Compound, Space group, Method, Optical dielectric constant
Rb2Ti6O13, C2/m, ML-HSE06, 4.39
NbLi3O3, P63/mmc, ML-r2SCAN, 6.29
BaSn3GeWO10, Cc, ML-r2SCAN, 4.84
CH5B9Br5Rb, P4/nmm, ML-r²SCAN and r²SCAN+rVV10, 2.91